Q: What does ML-r2SCAN with HSE06's shift give for Si0.68P0.32O2.16 glass (remark: a learned potential made the glass; this method failed a lab check)?
A: The predicted band gap energy by the Tauc method is 7.74 eV.